Surrogate-model predictions

ML-predicted HSE06 hybrid DFT run on monoclinic HfO2 (P2_1/c), (Br_O + Sc_Hf) complex (remark: shallow levels aren't counted) finished: (0/−) CTL above the VBM = 5.42 eV
ML-predicted HSE06 hybrid DFT run on tungstenite (S2W) (P6_3/mmc), (P_W + V_W) complex (remark: shallow levels aren't counted) finished: (0/−) CTL above the VBM = 0.25 eV
ML-HSE06 hybrid DFT run on β-Ga2O3 (C2/m), Mn on Ga's site next to Zr on Ga's site (remark: shallow levels aren't counted) finished: (2+/+) CTL above the VBM = 1.32 eV
ML-HSE06 hybrid DFT run on quartz (O2Si) (P3_221), (F_O + K_Si) complex (remark: shallow levels aren't counted) finished: (−/2−) CTL above the VBM = 3.5 eV
ML-predicted HSE06 hybrid DFT run on c-boron nitride, pair made of a Zn-on-B substitution and a Sc-on-B substitution (remark: shallow levels aren't counted) finished: (+/0) CTL above the VBM = 0.38 eV
estimated HSE06 hybrid DFT run on wurtzite GaN, (Sc_Ga + O_i) complex (remark: shallow levels aren't counted) finished: (+/0) CTL above the VBM = 0.32 eV
ML-predicted HSE06 hybrid DFT run on zinc-blende AlAs (F-43m), (F_As + O_As) complex (remark: shallow levels aren't counted) finished: (+/0) CTL above the VBM = 1.42 eV
ML-estimated HSE06 hybrid DFT run on zircon (O4SiZr), (S_O + V_Si) complex (remark: shallow levels aren't counted) finished: (3+/2+) CTL above the VBM = 1.69 eV
ML-predicted HSE06 hybrid DFT run on GaInO4Zn (P2/m), (Hf_In + Sn_Zn) complex, atomically ordered alloy (remark: shallow levels aren't counted) finished: (2+/+) CTL above the VBM = 2.93 eV
ML-HSE06 hybrid DFT run on zinc-blende GaSb (F-43m), (V_Sb + Cr_i) complex (remark: shallow levels aren't counted) finished: (+/0) CTL above the VBM = 0.24 eV
surrogate HSE06 hybrid DFT run on theta-Al2O3, (B_Al + Ca_Al) complex (remark: shallow levels aren't counted) finished: (0/−) CTL above the VBM = 1.41 eV
ML-estimated HSE06 hybrid DFT run on 2H-MoS2 (P6_3/mmc), (F_S + In_Mo) complex (remark: shallow levels aren't counted) finished: (−/2−) CTL above the VBM = 1.32 eV
ML-HSE06 hybrid DFT run on 4H-CSi, (Au_C + N_C) complex (remark: shallow levels aren't counted) finished: (0/−) CTL above the VBM = 2.12 eV
ML-estimated HSE06 hybrid DFT run on zinc-blende Si0.5Ge0.5 (F-43m), (S_Si + Sn_Ge) complex, atomically ordered alloy (remark: shallow levels aren't counted) finished: (+/0) CTL above the VBM = 0.71 eV
estimated HSE06 hybrid DFT run on TeZn (F-43m), zinc vacancy complexed with the vanadium interstitial (remark: shallow levels aren't counted) finished: (0/−) CTL above the VBM = 1.17 eV
ML-predicted HSE06 hybrid DFT run on wurtzite BeO (P6_3mc), (B_Be + Na_Be) complex (remark: shallow levels aren't counted) finished: (+/0) CTL above the VBM = 0.63 eV